A fitted model's guesses for known or invented materials (not first-principles results):

Within ML-DFT-r2SCAN, a (100)-oriented surface of Sc6N5H in C2/m, No. 12 is found to have a surface energy per unit area of 1.23 J/m2.
A (111)-oriented surface of Ti3Mg2O8 in C2/m, No. 12 (from the bulk band edges) was studied in ML-DFT-r2SCAN, where its ionization potential equals 7.46 eV.
Within ML-DFT-HSE06, Mo2LiAsS3 in Pm, No. 6 is found to have a high-frequency dielectric constant ε∞ of 11.5.
Within ML-DFT-r2SCAN, a (100)-oriented surface of Ru5Mg2B4 in Pbam, No. 55 is found to have an electron work function of 4.15 eV.
Within ML-DFT-r2SCAN, ZnEr2Ge3 in Pnma, No. 62 is found to have a heat of formation of -0.72 eV atom⁻¹.
Within ML-DFT-r2SCAN, ZnCoY2 in Amm2, No. 38 is found to have a heat of formation of -0.17 eV atom⁻¹.
NbCdBr7 in P42/mnm, No. 136 was studied in ML-r²SCAN+rVV10, where its predicted band gap equals 1.51 eV.
A (0001)-oriented surface of Cu2Pd in P-3m1, No. 164 was studied in an ML model of the study of adsorption in HSE06 (starting from r²SCAN's structures), where its HSE06 adsorption energy of CO equals -1.16 eV.
Within ML-DFT-HSE06, S on Ge's site in RaAgAuGeS4 in P21212 (remark: further charges may be stable) is found to have an E(-/0) - E_VBM of 0.89 eV.
Within ML-r²SCAN+rVV10, SrHBr in P4/nmm, No. 129 (T = 300 K) is found to have a κL (isotopically pure) of 3.6 W/(m K).
Within ML-DFT-r2SCAN, ThOS in P4/nmm, No. 129 is found to have a me* of 0.46 m0.
Within ML-r²SCAN+rVV10, Lu3Te2S in C2/m is found to have a predicted band gap of 0.00 eV.